Predictions of a model fitted to DFT for known or invented materials.

formula & symmetry & system & theory & workfunction [eV] \\
\hline
InMo2N3 & No. 160 & (0001) face & ML-DFT-r2SCAN & 3.90 \\
Y3Ag3Al8 & No. 71 & (001) face & ML-DFT-r2SCAN & 3.77 \\
LaCs2Sr2 & Cmcm & (111) surface & ML-r²SCAN+rVV10 & 2.28 \\
Cs5Au6 & No. 123 & (110) face & ML-DFT-r2SCAN & 2.30 \\
Y3Li4Si4 & No. 10 & (11-2) face & ML-DFT-r2SCAN & 3.56 \\
Y2MgNi4Sn3 & No. 115 & (113) face & ML-DFT-r2SCAN & 4.00 \\
AlZnCo16 & No. 1 & (1-34) face & ML-DFT-r2SCAN & 4.85 \\
Sc2V4In3C3 & No. 15 & (310) face & ML-DFT-r2SCAN & 3.93 \\